Values estimated by a neural network for possibly hypothetical materials:

At the ML-r2SCAN+rVV10 level, tetragonal TiGa₃(001)/delafossite CuCrO₂(11̄02) (remark: this method failed a lab check) shows an interface separation energy of 1.80 J/m2.
At the ML-DFT (r2SCAN) level, the TiNi/InGaP₂(110) contact shows an interface energy of -0.32 J/m2.
At the ML-DFT (r2SCAN) level, VZnOF₉ (P2₁) shows an ion-clamped dielectric constant of 2.65.
According to ML-DFT (r2SCAN), TiCoNi₂ (Amm2) has a G of 99 GPa.
At the ML-r2SCAN+rVV10 level, C₈H₈Al₂ (P2₁/c) shows an electron effective mass of 2.03 m_0.
According to ML-DFT (r2SCAN), a film of W₃Pt on a-Al₂O₃, with 7 interfacial O atoms per nm² (remark: a learned potential made the glass; this method failed a lab check) has a gate electrode EWF of 5.24 eV.
According to ML-r2SCAN+rVV10 with HSE06 band edges, the trigonal SrMg₂Bi₂(0001)/cubic BN(111)B heterointerface has a valence band lineup (film measured from the substrate) of 2.03 eV.
According to ML-HSE06+SOC, the In₀.₄₃₇₅Ga₀.₅₆₂₅As₀.₇₅Sb₀.₂₅/InP heterojunction, coherently strained to (001)-oriented InAs (remark: this method failed a lab check) has a valence band lineup (first layer measured from the second layer) of 0.55 eV.
At the ML-DFT (r2SCAN) level, Tl₂Mg₁₃Cd₄Te₁₈ (Pmm2) shows an electron effective mass of 0.45 m_0.
At the ML-r2SCAN+rVV10 level, Ca₂Be₂Sb₃ (C2/m) shows an E_f of -0.62 eV atom⁻¹.
At the ML-DFT (r2SCAN) level, the (010) facet of MgMo₆Te₈ (P1̄) shows a work function φ of 5.01 eV.
According to ML-RPBE, the (112) facet of Ba₂PtSi (I4̄m2) has a ΔE_Cl (RPBE) of -2.56 eV.
At the ML-r2SCAN, quasi-harmonic to first order level, potassium yttrium pyrophosphate (Fmm2) shows a direction-averaged linear expansion coefficient α_L(300 K) computed with the r2SCAN functional of 9.6 10⁻⁶/K.
At the ML-r2SCAN+rVV10 level, the Cr(110)–ML WSi₂N₄ interface shows an energy per unit area to separate the interface into unrelaxed slabs of 0.98 J/m2.
At the ML model of the study of adsorption in HSE06 (starting from r2SCAN's structures) level, the (100) facet of NiRuIr (Ama2) shows a ΔE_H* (HSE06) of -0.81 eV.
At the ML-DFT (r2SCAN) level, YZrFe2Ir2 (Imm2) shows an E_f of -0.58 eV atom⁻¹.
According to ML-r2SCAN with HSE06 band edges, the Ni₂In/6H-SiC(0001) contact (remark: this method failed a lab check) has a Φ_Bn of 1.11 eV.
According to ML-HSE06+SOC, the InSb₀.₅As₀.₅/GaSb₀.₂₅As₀.₇₅ heterojunction, coherently strained to (001)-oriented InP (remark: this method failed a lab check) has a valence band lineup (first layer measured from the second layer) of 0.39 eV.
At the ML-r2SCAN+U+rVV10 level, Rb₅NbAt₈ (Cmmm) shows an E_f of -1.12 eV atom⁻¹.
At the ML-G0W0 with spin-orbit coupling level, RbCeSnSe4 (P1) shows an estimated band gap of 2.48 eV.
At the ML-r2SCAN, quasi-harmonic to first order level, Mg₃Al₂O₆ (R3̄m) shows a direction-averaged linear expansion coefficient α_L(300 K) computed with the r2SCAN functional of 8.0 10⁻⁶/K.
According to ML-r2SCAN+rVV10, the (001) surface of Sr8CeZr7O24 (P-1) has an ionization potential (IP) of 4.77 eV.
At the ML-DFT (r2SCAN) level, amorphous Fe₀.₅₁Co₀.₁₉Na₀.₁₈Si₀.₁₂ (remark: a learned potential made the glass) shows a formation energy per atom (E_form) of 0.11 eV atom⁻¹.
At the ML-hybrid DFT (HSE06) level, Ca₂Hf₄Cu₁₆Te₁₇ (C2) shows an estimated band gap of 1.59 eV.